Estimates for ideal, clean interfaces

crystal	theory	remark	work of separation [J/m²]
VIr3(110) on a Nb3Au(100) substrate	surrogate r²SCAN+rVV10	-	5.86
AgInO2(01-12) on a BaSnO3(100) substrate	surrogate r²SCAN+rVV10	-	1.23
PtSi(011) on a SrZnO2(100) substrate	surrogate r²SCAN+rVV10	this method failed a lab check: work of separation	1.99
Ni3P(100) on a XeF3(11-1) substrate	surrogate r²SCAN+rVV10	this method failed a lab check: work of separation	3.08
Sr2In2O5(100) on a LaAsTe(101) substrate	surrogate r²SCAN+rVV10	-	1.38
Os(0001) on an InBi(001) substrate	surrogate r²SCAN+rVV10	-	2.19
Pm-3m FeRh(110) on Pm-3m CsPbBr3(100)	surrogate r²SCAN+rVV10	this method failed a lab check: work of separation	1.16
ZrSiS(001) on a Cu6Sn5(001) substrate	surrogate r²SCAN+rVV10	-	0.88
MgSe(100) on a SrTiO3(110) substrate	surrogate r²SCAN+rVV10	-	0.88
Sc2Se3(001) on a KMgH3(110) substrate	surrogate r²SCAN+rVV10	-	0.92
NbAs(103) on a RbYS2(0001) substrate	surrogate r²SCAN+rVV10	this method failed a lab check: work of separation	0.32
P63/mmc Tb(10-10) on Pnma PtSi(101)	surrogate r²SCAN+rVV10	-	3.61
Hf3Ge2(110) on a MgI2(0001) substrate	surrogate r²SCAN+rVV10	this method failed a lab check: work of separation	0.34
Ta5Si3(110) on an YZn(110) substrate	surrogate r²SCAN+rVV10	-	3.28
ZnGa2Se4(100) on a TiO2(112) (I41/amd) substrate	surrogate r²SCAN+rVV10	-	0.48
WC(11-20) on a Fe2O3(01-12) substrate	surrogate r²SCAN+rVV10	this method failed a lab check: work of separation	3.3